Within ML-DFT-r2SCAN, a neutral O vacancy in CrNb12O10 (P4/mmm) (O-rich) is found to have a defect formation energy of 4.45 eV. Within ML-HSE06 with spin–orbit coupling, ZnTe/In0.625Ga0.375As0.5P0.5 on InP(001) (remark: this method failed a lab check) is found to have an electron barrier from the first layer into the second of -1.24 eV.